Estimates from a network trained on simulations for known or invented materials (not first-principles results):

Calculations on Zr4AgIn5 [P4/mmm, #123] with ML-DFT-r2SCAN yield a plasma energy ħω_p of 4.2 eV.

With ML-r2SCAN+rVV10, we obtain for Ba4TeSeBr2 [P2/m, #10] a plasma energy ħω_p of 3.2 eV.

Calculations on IrAl12In3 [P4/mmm, #123] with ML-DFT-r2SCAN yield a plasma energy ħω_p of 6.6 eV.

Calculations on Sr2Ca4La5In8Ir2 [R-3m] with ML-DFT-r2SCAN yield a plasma energy ħω_p of 2.2 eV.

Calculations on AuSnIrSe3 [Cmcm, #63] with ML-DFT-r2SCAN yield a plasma energy ħω_p of 2.0 eV.

Calculations on Hf5Sn2In2 [Cmce] with ML-DFT-r2SCAN yield a plasma energy ħω_p of 2.4 eV.

Calculations on La5Mg5Zn2Ga3Cu5 [P3m1] with ML-DFT-r2SCAN yield a plasma energy ħω_p of 2.5 eV.

Calculations on Ba3ScSi2O9 [P-3m1] with ML-DFT-r2SCAN yield a plasma energy ħω_p of 1.2 eV.

Calculations on Fe4Al11 [P-1, #2] with ML-DFT-r2SCAN yield a plasma energy ħω_p of 1.8 eV.

With ML-DFT-r2SCAN, we obtain for Mg2IrGe [P63/mmc, #194] a plasma energy ħω_p of 5.0 eV.

Calculations on Sc6Ge2O [Fm-3m, #225] with ML-DFT-r2SCAN yield a plasma energy ħω_p of 2.3 eV.

With ML-DFT-r2SCAN, we obtain for La2FeIrSi4 [P2/c, #13] a plasma energy ħω_p of 1.9 eV.

With ML-DFT-r2SCAN, we obtain for Sr8PdPt2 [C2/m, #12] a plasma energy ħω_p of 2.2 eV.

With ML-DFT-r2SCAN, we obtain for Hf3Cu4Ga4 [Cmcm, #63] a plasma energy ħω_p of 3.3 eV.

With ML-r2SCAN+U+rVV10, we obtain for Rb2LiNiI6 [P-3m1] a plasma energy ħω_p of 1.4 eV.

With ML-DFT-r2SCAN, we obtain for Y6PaInPd2Pt2 [P3m1, #156] a plasma energy ħω_p of 2.2 eV.